Surrogate-model predictions for materials that may not exist (not first-principles results).

Cu2MgGeTe4 [I-42m], Mg_Cu + Cu_Mg antisite pair, charge: 0 | ML-r2SCAN+rVV10 | close anti-site pair energy: 0.2 eV
FeB14As3P13 [P3], (0001)-oriented surface, from the bulk band edges | ML-HSE06 | IP: 5.5 eV